Provenance: each value below was estimated by a machine-learned model emulating the named method, and none was calculated or measured. Some random noise has been added.

For the bulk-to-interface transfer energy (dopant energy at the best interface site minus that in the semiconductor) for P at a site normally held by Si at the boundary between Si(110) and a film of WNi4 (relaxed from COD 1523560) (remark: an idealized interface), the surrogate r2SCAN value is about -1.1 eV.
[surrogate r2SCAN] The relaxed work of separation (cost per unit area of detaching the film, with the impurity on the more favourable face) for Cu(111) on Ti-ended 211 MAX-type Ti2SC(0001) with an amount of H equivalent to 0.67 ML trapped beneath the film (remark: not checked against measurements) is 1.7 J/m².
Estimated interfacial work of separation for Ta-ended Ta2N(0001) (ε-Fe2N structure) covered first with Al at 9.1 atoms per nm² and then with In(101) (remark: not checked against measurements) (surrogate r2SCAN): 1.7 J/m2.
The value we adopt for the surrogate HSE06 interstitial binding energy (relative to the existing neutral cluster and a distant neutral interstitial, positive if bound) of the Mo_i defect trapped by a monovacancy with two Sn substituted in its first shell in Si is 2.3 eV.
For the dopant segregation energy (positive if the dopant prefers the semiconductor interior to every interface site) of Pt at an interstitial site at the interface that Si(110) forms with Mo (bcc) (remark: an idealized interface), surrogate r2SCAN yields -2.7 eV.
Next is the Ag(001)/HfSi(111) (FeB structure) stack with Zr at 0.83 monolayer coverage between the layers (remark: not checked against measurements), where surrogate r2SCAN puts the relaxed separation work at about 2.4 J/m2.
The pair binding energy (energy of the isolated neutral defects minus that of the neutral pair) that surrogate HSE06 assigns to the Li interstitial with the Cl_i defect as its nearest neighbour in monoclinic ZrO2 is about 3.58 eV.
Note that the surrogate HSE06 interstitial binding energy (relative to the existing neutral cluster and a distant neutral interstitial, positive if bound) for a complex of one vacancy and one P on adjoining lattice sites in germanium with the Fe_i defect attached is about 4.1 eV.
The surrogate HSE06 number for the binding energy (drop in energy from two distant neutral defects to one neutral pair) of an extra F atom between lattice sites next to Cu at an interstitial site in quartz-type GeO2 is about 4.34 eV.
Evaluating the bulk-to-interface segregation energy for a single Mo interstitial sitting between the Na (bcc) film and the Si(001) surface (remark: an idealized interface) with surrogate r2SCAN gives -1.2 eV.
The value we adopt for the surrogate HSE06 pair stabilization energy (energy saved by combining two neutral defects into a neutral complex) of the Fe interstitial next to a single Be atom replacing Zn in zinc-blende ZnS is 1.1 eV.
Checked the surrogate HSE06 neutral-pair binding energy for the nearest-neighbour pair of interstitial Li and interstitial C in rock-salt MgO and got 4.82 eV.
The surrogate r2SCAN number for the interfacial segregation energy (energy at the preferred interface site, taking the semiconductor interior as zero) of substitutional As at the buried interface of Ta-covered Si(110) (remark: an idealized interface) is -0.7 eV.
Estimated neutral binding energy (referenced to the two isolated neutral defects, positive if pairing is favoured) for a complex of Zr at an interstitial site and the C_i defect at nearest-neighbour separation in zinc-blende ZnSe (surrogate HSE06): 4.27 eV.
In surrogate HSE06, the binding energy (drop in energy from two distant neutral defects to one neutral pair) associated with the nearest-neighbour pair of Ti at a site normally held by Si and an extra Sc atom between lattice sites in Si (Fd-3m) is 1.3 eV.
Entry for a single Al atom replacing Si sitting between the CoSi2 film and the SiGe(110) surface (remark: an idealized interface): surrogate r2SCAN segregation energy = -1.21 eV.
In the surrogate r2SCAN+rVV10 description of a layer of Ru(0001) on a substrate of SiO2(101) (α-cristobalite structure) with 13.5 Cl atoms per square nanometre sandwiched between them (remark: this method failed a lab check: a work of adhesion's change between two substrates), the relaxed adhesion energy (work per area to split the interface, minimized over which surface keeps the impurity) is about 0.39 J/m².
For the interface segregation energy for an interface between Au (fcc) and Ge(111) containing interstitial Fe (remark: an idealized interface), the surrogate r2SCAN value is -1.28 eV.
